Estimated by a model fitted to DFT

compound & functional & remark & interface separation energy [J/m2] \\
\hline
film of I4/mcm Mo2B (001) on Pm-3m Ni3Si (100) & ML-predicted r2SCAN+rVV10 & - & 6.27 \\
P21/m PbTi3O7(100) on I-42d CaGeN2(110) & ML-predicted r2SCAN+rVV10 & - & 1.39 \\
film of Fm-3m Pt (100) on I4/mmm TiAl3 (001) & ML-predicted r2SCAN+rVV10 & - & 6.45 \\
film of Pm-3m Ti3AlN (111) on R-3 CaPdF6 (01-12) & ML-predicted r2SCAN+rVV10 & this method failed a lab check: work of separation & 6.32 \\
film of R3m MoS2 (0001) on Pm-3m RbGeI3 (100) & ML-predicted r2SCAN+rVV10 & - & 0.19 \\
I4/mmm ZrH2(101) on Cmcm YSi(010) & ML-predicted r2SCAN+rVV10 & - & 1.55 \\
film of P6/mmm TaB2 (0001) on P63mc CdS (10-10) & ML-predicted r2SCAN+rVV10 & this method failed a lab check: work of separation & 2.2 \\
Fm-3m LaMg3(111) on Fm-3m HfB12(111) & ML-predicted r2SCAN+rVV10 & - & 4.27 \\
film of Im-3m Li (110) on Cmcm NaAlF4 (010) & ML-predicted r2SCAN+rVV10 & this method failed a lab check: work of separation & 0.35 \\
film of P4/mmm FePt (100) on P6/mmm HfB2 (10-11) & ML-predicted r2SCAN+rVV10 & - & 3.88 \\
Pnma SrHfO3(010) on Pnnm FeSe2(101) & ML-predicted r2SCAN+rVV10 & - & 0.76 \\
film of P4/mmm NbRu (101) on P63/mmc MoTe2 (0001) & ML-predicted r2SCAN+rVV10 & this method failed a lab check: work of separation & 1.38 \\
film of C2/m CoGe (001) on Pa-3 PdAs2 (100) & ML-predicted r2SCAN+rVV10 & - & 2.54 \\
film of Fd-3m LiGa (110) on P63/mmc Tc (0001) & ML-predicted r2SCAN+rVV10 & - & 3.09 \\
film of I4/mmm VNi3 (112) on F-43m BP (110) & ML-predicted r2SCAN+rVV10 & this method failed a lab check: work of separation & 3.6 \\
film of P63mc MoN (10-11) on Cmcm Ta3N5 (001) & ML-predicted r2SCAN+rVV10 & this method failed a lab check: work of separation & 3.62 \\